spinel magnesium thioaluminate, oxygen interstitial (O_i) / an ML model of the study of a defect (r2SCAN, against HSE06's band edges) (remark: further charges may be stable) / E_form (mid-gap Fermi level, growth conditions favoring the defect) 2.3 eV
Bi2ZnTiO6 (space group R3), Fe on Zn's site, in the growth that favours it most / ML-r2SCAN with HSE06 band edges (remark: further charges may be stable) / defect formation energy with EF halfway between the VBM and CBM -0.2 eV
ZrMg2O4 (space group P4_322, No. 95), native magnesium interstitial (Mg_i), in the growth that favours it most / ML-r2SCAN with HSE06 band edges (remark: further charges may be stable) / defect formation energy with EF halfway between the VBM and CBM -1.3 eV
NaCd2GaS4 (space group Pmn21), Mn on Ga's site, in the growth that favours it most / ML-r2SCAN with HSE06 band edges (remark: further charges may be stable) / defect formation energy with EF halfway between the VBM and CBM 0.4 eV
antifluorite beryllium carbide, phosphorus substituting for carbon (PC), in the growth that favours it most / ML-r2SCAN with HSE06 band edges (remark: further charges may be stable) / defect formation energy with EF halfway between the VBM and CBM 2.7 eV
K2TeOF4 (space group Cmcm, No. 63), fluorine vacancy (VF), in the growth that favours it most / ML-r2SCAN with HSE06 band edges (remark: further charges may be stable) / defect formation energy with EF halfway between the VBM and CBM 0.9 eV
ordered Cd0.5Zn0.5Se (space group Cm, No. 8), fluorine substituting for selenium (FSe), in the growth that favours it most / ML-r2SCAN+rVV10 with HSE06 band edges (remark: further charges may be stable) / defect formation energy with EF halfway between the VBM and CBM 0.9 eV
Sc6WO12 (space group R-3), interstitial Sc, in the growth that favours it most / ML-r2SCAN with HSE06 band edges (remark: further charges may be stable) / defect formation energy with EF halfway between the VBM and CBM 0.7 eV